ML-DFT (PBEsol) predicts that AlIn₃N₆Sc₂ (P1) has a static ε_r of 13.3.